Rough figures, taken from calculations and perturbed at random

formula, space group, case, functional, remark, result
alpha-SnO, -, In on Sn's site next to K on Sn's site, approximate HSE06, -, binding energy (positive if they attract) (Fermi level at the conduction band's bottom) -0.04 eV
"SiGe, ordered as zinc blende (the real alloy is random)", -, C on Si's site next to a vacancy of Ge, approximate HSE06, C_Si–v_Ge(-2) can rearrange into a lower defect; C_Si(0) can rearrange into a lower defect; v_Ge(-2) can rearrange into a lower defect, fixed-charge binding energy for C_Si(0) + v_Ge(-2) → C_Si–v_Ge(-2) 0.67 eV
silicon, -, complex of Ga occupying one Si site and Pt occupying one Si site at nearest-neighbour separation, approximate HSE06, -, binding energy of the complex formed via Ga_Si(-1) + Pt_Si(0) → Ga_Si–Pt_Si(-1) 0.69 eV
diamond-cubic Ge, -, complex of N substituting for Ge and S replacing a Ge atom, approximate HSE06, -, "binding energy, neutral complex from neutral partners 1.95 eV"
wurtzite GaN, P63mc, single Ca atom replacing Ga directly beside interstitial Be, approximate HSE06, -, binding energy (positive if they attract) (between neutral defects) 3.34 eV
corundum (Al2O3), -, Ge on Al's site next to Y on Al's site, approximate HSE06, -, pair binding energy for a Fermi level at mid-gap 0.23 eV
orthorhombic Si2N2O, -, vacancy on the O sublattice and the O vacancy side by side, approximate HSE06, -, complex binding energy for total charge 0 0.37 eV
polar orthorhombic HfO2, Pca21, Sc on Hf's site next to Y on Hf's site, approximate HSE06, the host may rearrange around Sc_Hf–Y_Hf(0), binding energy of the complex formed via Sc_Hf(0) + Y_Hf(0) → Sc_Hf–Y_Hf(0) 0.32 eV
wurtzite ZnO, -, vacant Zn site next to a vacancy on the Zn site, approximate HSE06, v_Zn–v_Zn(-4) may not be converged, binding energy (positive if they attract) (Fermi level at the conduction band's bottom) -1.21 eV
m-ZrO2, -, complex of Mg on the Zr sublattice and the Sr_Zr substitutional defect at nearest-neighbour separation, approximate HSE06, the host may rearrange around Mg_Zr–Sr_Zr(0); the host may rearrange around Sr_Zr(0), binding energy (positive if they attract) (Mg_Zr(0) + Sr_Zr(0) → Mg_Zr–Sr_Zr(0)) 0.87 eV
beta-Si3N4, P63/m, oxygen interstitial beside a silicon vacancy, approximate HSE06, the host may rearrange around v_Si–O_i(-6); v_Si–O_i(-6) may not be converged; v_Si–O_i can rearrange into a lower defect; v_Si(-4) may not be converged; v_Si can rearrange into a lower defect; the host may rearrange around O_i(-2), defect-pair binding energy for v_Si(-4) + O_i(-2) → v_Si–O_i(-6) -2.09 eV
c-BN, -, substitutional S on the N site in the first coordination shell of one C atom in place of a host N atom, approximate HSE06, -, charge-conserving binding energy for C_N(-1) + S_N(+1) → C_N–S_N(0) 0.93 eV
beta-SiC, -, O on C's site next to a vacancy of Si, approximate HSE06, v_Si(+1) can rearrange into a lower defect; v_Si can rearrange into a lower defect, binding energy (Fermi level at the valence band's top) 2.38 eV
β-Ga2O3, -, C_O substitutional defect as a nearest neighbour of substitutional Ge on the Ga site, approximate HSE06, -, Fermi-level-dependent binding energy at the conduction band's bottom 1.65 eV
alpha-quartz SiO2, P3221, K atom at an interstitial site beside Ga at a Si site, approximate HSE06, -, binding energy (positive if they attract) (Ga_Si(0) + K_i(+1) → Ga_Si–K_i(+1)) 0.39 eV
2H-AlN, -, nearest-neighbor pair of a V_Al vacancy and substitutional Mg on the Al sublattice, approximate HSE06, Mg_Al–v_Al can rearrange into a lower defect; v_Al can rearrange into a lower defect, stabilization energy of the pair in Mg_Al(-1) + v_Al(0) → Mg_Al–v_Al(-1) 0.24 eV
zinc-blende InP, -, Cd-on-In substitution directly beside P occupying one In site, approximate HSE06, -, binding energy when E_F lies at mid-gap 0.33 eV
bixbyite Y2O3, -, N on O's site next to interstitial H, approximate HSE06, -, fixed-charge binding energy for N_O(-1) + H_i(+1) → N_O–H_i(0) 1.76 eV
diamond, -, P on C's site next to S on C's site, approximate HSE06, -, complex binding energy with E_F at the conduction band's bottom 1.98 eV
"hafnon, HfSiO4", -, nearest-neighbour pair of Si occupying one Hf site and Ti occupying one Hf site, approximate HSE06, -, "complex binding energy, Si_Hf(+1) + Ti_Hf(0) → Si_Hf–Ti_Hf(+1) 0.23 eV"
bixbyite Sc2O3, -, Mg on Sc's site next to N on O's site, approximate HSE06, -, "complex binding energy, Mg_Sc(-1) + N_O(+2) → Mg_Sc–N_O(+1) 0.53 eV"
"Hf0.5Zr0.5O2 in hafnia's polar orthorhombic form, with Hf and Zr in alternate (001) planes", -, nearest-neighbor pair of Si on the Hf site and F substituting for O, approximate HSE06, some electrons of F_O–Si_Hf(-3) may be the host's own; some electrons of Si_Hf(-2) may be the host's own, fixed-charge binding energy for F_O(-1) + Si_Hf(-2) → F_O–Si_Hf(-3) 0.75 eV
zircon (ZrSiO4), -, F atom occupying an O site paired with La replacing a Zr atom, approximate HSE06, -, binding energy associated with F_O(+1) + La_Zr(0) → F_O–La_Zr(+1) 0.21 eV
CuAu-type InGaAs2, -, "nearest-neighbor pair of a H_i interstitial and a Te atom occupying an As site, an ordered alloy", approximate HSE06, the host may rearrange around Te_As–H_i(0), binding energy (positive if they attract) (Te_As(+1) + H_i(+1) + 2 e⁻ → Te_As–H_i(0)) 0.33 eV